B32H38N30 glass (ρ = 2.895 g/cm³) by ML-r2SCAN+rVV10 (remark: a learned potential made the glass) → formation energy -0.39 eV/atom
Cd2GaSbS2 in Cmc21 by ML-r2SCAN+rVV10 → mean electron effective mass 0.117 m_e
MgSnSb2 in I-42d by ML-r2SCAN+rVV10 → mean lattice thermal conductivity with one isotope of each element at 300 K by the Boltzmann equation in r2SCAN 7.9 W/(m K)
interface between Mo3Ni and amorphous HfO2 by ML-DFT-r2SCAN (remark: a learned potential made the glass; this method failed a lab check) → effective work function 3.95 eV
VSb2 in contact with F-terminated diamond(111) by ML-DFT-r2SCAN → interface energy -4.65 J/m²
AgCuCdSiTe4 in Cm by ML-r2SCAN and r2SCAN+rVV10 → static dielectric constant 12.4
W4Zn3 in C2221 by ML-DFT-PBEsol → bulk modulus 218 GPa
ZnGeAsP (31-1) surface in Cc by ML-DFT-r2SCAN → surface energy 0.84 J/m2
Ac4LaZn9InGaAg4 in Cm by ML-DFT-r2SCAN → shear modulus 25.6 GPa
SrLaAlGeO6 in P21 by ML-DFT-r2SCAN → shear modulus 117 GPa
calcium metaantimonate in P-31m by ML-r2SCAN, averaged at 300 K, over all directions → mean hole mass 5.2 mₑ
Bi0.77Hf0.13Si0.1O1.21N0.27 glass by ML-r2SCAN with HSE06's shift (remark: a learned potential made the glass; this method failed a lab check) → predicted Tauc gap 2.82 eV
In8TcAs7S32 in I-4, (310) surface, from the bulk band edges by ML-r2SCAN+rVV10 → ionization energy 5.86 eV
RbMgZn3P3 in Pmm2 by ML-DFT-r2SCAN → hole mass 0.78 m_e
BaCu2Se2 in P-3m1 by ML-r2SCAN+rVV10 → mean electron effective mass 0.201 m_e
amorphous Si53Ta29Sr18 oxide by ML-DFT-r2SCAN (remark: a learned potential made the glass) → formation energy -3.02 eV/atom
Zn13AlTe7S7 (0001) surface in R3 by ML-DFT-r2SCAN → surface energy 0.44 J/m2
Ba9Gd2Nb6O24 in Ccce by ML-DFT-r2SCAN → shear modulus 67 GPa
Pnma GeS(001) on P-3m1 SrMg2As2(0001) by ML-r2SCAN+rVV10 with HSE06 band edges → valence offset (film less substrate) -0.34 eV
SnSb4As3 in R3m by ML-DFT-r2SCAN (remark: without LO-TO splitting) → highest zone-center phonon frequency 199 cm-1
Si50N37O13 glass (at.%, ρ = 2.877 g/cm³) by ML-DFT-r2SCAN (remark: a learned potential made the glass) → static dielectric constant 10.0
Na3AgSe2 in Ibam, (112) surface by an ML model of the study of adsorption in HSE06 (starting from r2SCAN's structures) → adsorption energy of F by HSE06 0.23 eV
AgSb2H4F16 in P-1 by ML-r2SCAN+rVV10 → hole mass 22.5 m_e
GaAsSb (Sb fraction 0.9375)–InAsP (P fraction 0.625) heterointerface, strained to InP (001) by ML-HSE06+SOC (remark: this method failed a lab check) → hole barrier from the first layer into the second 0.98 eV